Machine-learning estimates, not calculations

o-HfO2 (Pca21), Sc substituting for Hf paired with a Cr interstitial / surrogate HSE06 / binding energy (positive if they attract) (Sc_Hf(-1) + Cr_i(-1) → Sc_Hf–Cr_i(-2)) 0.08 eV
4H-SiC, sulfur on the silicon site paired with an antimony atom occupying a silicon site / ML-estimated HSE06 / equilibrium binding energy at the valence band's top -0.9 eV
cubic AlAs, first-neighbour pair formed by substitutional Be on the Al site and F at a site normally held by As / ML-predicted HSE06 / stabilization energy of the pair in Be_Al(-1) + F_As(+2) → Be_Al–F_As(+1) 1.26 eV
zinc-blende BAs, O_As-P_B pair / estimated HSE06 / binding energy of the -1 complex 2.07 eV
diamond cubic Si (Fd-3m), substitutional As on the Si site paired with substitutional Sc on the Si site at nearest-neighbour distance / ML-estimated HSE06 / binding energy with the Fermi level at the valence band's top 0.7 eV
beta-Ga2O3 (C2/m), Lu on Ga's site next to Zn on Ga's site / estimated HSE06 / binding energy (positive if they attract) (Fermi level at the conduction band's bottom) 0.07 eV
α-quartz SiO2, vacancy of Si next to interstitial Cu / ML-estimated HSE06 / neutral-state association energy 6.6 eV
InGaZnO4 (P2/m), N on O's site next to P on O's site, an ordered alloy / ML-predicted HSE06 / neutral binding energy 1.03 eV
zinc-blende InP, La_In substitution next to magnesium replacing an indium atom / ML-estimated HSE06 / complex binding energy with E_F at the valence band's top 0.03 eV
zircon, ZrSiO4, S substituting for O next to Ag on the Zr sublattice / surrogate HSE06 / energy gain upon Ag_Zr(-3) + S_O(0) → Ag_Zr–S_O(-3) 0.76 eV
alpha-Al2O3 (R-3c), N_O-P_Al pair / surrogate HSE06 / binding energy for N_O(-1) + P_Al(-4) → N_O–P_Al(-5) -0.94 eV
wurtzite GaN, complex of Mo in place of one Ga atom and P on the N site / ML-predicted HSE06 / binding energy (positive if they attract) (Mo_Ga(+1) + P_N(0) → Mo_Ga–P_N(+1)) 0.43 eV
cubic GaP, chlorine substituting for phosphorus next to zinc substituting for gallium / surrogate HSE06 / binding energy, neutral complex from neutral partners 2.4 eV
bulk 2H-WSe2, Ti on the W sublattice as a nearest neighbour of Ag substituting for W / ML-predicted HSE06 / binding energy (positive if they attract) (Ag_W(0) + Ti_W(-1) → Ag_W–Ti_W(-1)) 0.61 eV
zinc-blende ZnS (F-43m), Be replacing a Zn atom paired with Ca at a Zn site / ML-estimated HSE06 / defect-pair binding energy for Be_Zn(+1) + Ca_Zn(0) → Be_Zn–Ca_Zn(+1) 0.3 eV
zinc-blende GaAs, nearest-neighbor pair of interstitial Be and Cd replacing a Ga atom / surrogate HSE06 / charge-conserving binding energy for Cd_Ga(-1) + Be_i(+2) → Cd_Ga–Be_i(+1) 0.92 eV